Machine-learning estimates, not calculations

orthorhombic yttrium fluoride (Pnma, orthorhombic), Au interstitial migration, q = +3 by ML-HSE06 → migration barrier 2.13 eV
hexagonal lanthanum oxide (P-3m1, trigonal), Cl–vacancy pair moving on the O sublattice, q = -1 by ML-estimated HSE06 → migration barrier 2.87 eV
4H-silicon carbide (P6<sub>3</sub>mc, hexagonal), Mn interstitial migration, q = 0 by ML-HSE06 → migration barrier 2.29 eV
wurtzite gallium nitride (P6<sub>3</sub>mc, hexagonal), Zr–vacancy pair moving on the Ga sublattice, q = -2 by ML-predicted HSE06 → migration barrier 2.42 eV
bixbyite scandium oxide (Ia-3, cubic), Ca interstitial migration, q = +2 by surrogate r2SCAN → migration barrier 1.85 eV
m-zirconia, Sc<sub>Zr</sub>-O<sub>i</sub> complex by estimated HSE06 → pairing energy (energy released on pairing) for neutral pair from neutral constituents 0.9 eV
In2O3 (Ia-3), Re migration by the interstitial mechanism, bixbyite, charge +3 by ML-estimated HSE06 → migration barrier 1.88 eV
baddeleyite-type hafnium oxide, Lu<sub>Hf</sub>-Na<sub>i</sub> complex by ML-predicted HSE06 → pairing energy (energy released on pairing) for Lu<sub>Hf</sub><sup>0</sup> + Na<sub>i</sub><sup>+</sup> ⇌ (Lu<sub>Hf</sub>-Na<sub>i</sub>)<sup>+</sup> 0.13 eV
zinc-blende gallium arsenide, Ti<sub>Ga</sub>-V<sub>As</sub> complex by estimated HSE06 → pairing energy (energy released on pairing) for n-type limit, E<sub>F</sub> = E<sub>c</sub> 0.8 eV
wurtzite zinc oxide (P6<sub>3</sub>mc, hexagonal), Ga<sub>Zn</sub>-Fe<sub>i</sub> complex by ML-estimated HSE06 → pairing energy (energy released on pairing) for Ga<sub>Zn</sub><sup>+</sup> + Fe<sub>i</sub><sup>+</sup> ⇌ (Ga<sub>Zn</sub>-Fe<sub>i</sub>)<sup>2+</sup> -0.6 eV
fluorite calcium fluoride, N<sub>F</sub>-V<sub>F</sub> complex by ML-HSE06 → pairing energy (energy released on pairing) for N<sub>F</sub><sup>2-</sup> + V<sub>F</sub><sup>0</sup> ⇌ (N<sub>F</sub>-V<sub>F</sub>)<sup>2-</sup> 0.22 eV
ordered Hf<sub>0.5</sub>Zr<sub>0.5</sub>O<sub>2</sub> (Pc, monoclinic), Sr<sub>Zr</sub>-Li<sub>i</sub> complex, ordered mixed crystal by ML-estimated HSE06 (remark: shallow levels aren't counted) → (3−/−) transition level above the valence band 5.39 eV
diamond-cubic Ge (Fd-3m), In on Ge's site next to interstitial Cr by ML-HSE06 → pairing energy (energy released on pairing) for neutral pair from neutral constituents 1.24 eV
cubic gallium phosphide, Re<sub>Ga</sub>-Zr<sub>Ga</sub> complex by ML-predicted HSE06 → pairing energy (energy released on pairing) for neutral pair from neutral constituents 0.56 eV
orthorhombic disilicon dinitride oxide (Cmc2<sub>1</sub>, orthorhombic), Ti interstitial migration, q = 0 by surrogate r2SCAN → migration barrier 0.84 eV
w-aluminum nitride, K<sub>i</sub>-Li<sub>i</sub> complex by ML-predicted HSE06 → pairing energy (energy released on pairing) for K<sub>i</sub><sup>-</sup> + Li<sub>i</sub><sup>+</sup> ⇌ (K<sub>i</sub>-Li<sub>i</sub>)<sup>0</sup> 1.37 eV
alpha-quartz silica, P<sub>O</sub>-Li<sub>i</sub> complex by estimated HSE06 → pairing energy (energy released on pairing) for P<sub>O</sub><sup>+</sup> + Li<sub>i</sub><sup>+</sup> ⇌ (P<sub>O</sub>-Li<sub>i</sub>)<sup>2+</sup> -0.95 eV
θ-Al2O3 (C2/m), N on O's site next to Re on Al's site by ML-predicted HSE06 → pairing energy (energy released on pairing) for N<sub>O</sub><sup>0</sup> + Re<sub>Al</sub><sup>2+</sup> ⇌ (N<sub>O</sub>-Re<sub>Al</sub>)<sup>2+</sup> 0.36 eV
c-boron nitride, Mg<sub>B</sub>-Na<sub>i</sub> complex by surrogate HSE06 → pairing energy (energy released on pairing) for neutral pair from neutral constituents 6.36 eV
InGaZnO<sub>4</sub> (IGZO) (P2/m, monoclinic), V<sub>Ga</sub>-Mn<sub>i</sub> complex, ordered mixed crystal by estimated HSE06 → pairing energy (energy released on pairing) for V<sub>Ga</sub><sup>2-</sup> + Mn<sub>i</sub><sup>2+</sup> ⇌ (V<sub>Ga</sub>-Mn<sub>i</sub>)<sup>0</sup> 4.97 eV
monoclinic gallium oxide, S<sub>O</sub>-K<sub>i</sub> complex by surrogate HSE06 → pairing energy (energy released on pairing) for S<sub>O</sub><sup>2+</sup> + K<sub>i</sub><sup>+</sup> ⇌ (S<sub>O</sub>-K<sub>i</sub>)<sup>3+</sup> -0.51 eV
zinc-blende Si<sub>0.5</sub>Ge<sub>0.5</sub>, C<sub>Si</sub>-F<sub>Si</sub> complex, ordered mixed crystal by estimated HSE06 (remark: shallow levels aren't counted) → (2+/3+) triple donor level above the valence band 0.04 eV
CuAu-I ordered InGaAs2 (P-4m2), Li on In's site next to Y on In's site, an ordered alloy by ML-estimated HSE06 → pairing energy (energy released on pairing) for neutral pair from neutral constituents 0.09 eV
rutile germanium dioxide (P4<sub>2</sub>/mnm, tetragonal), B interstitial migration, q = +3 by surrogate r2SCAN → migration barrier 0.99 eV